Estimated by a model fitted to DFT

surrogate HSE06 gives carbon-vacancy-assisted migration of carbon-site bismuth in silicon carbide (SiC) (No. 216) (3C, q = -1) a migration barrier of 5.32 eV.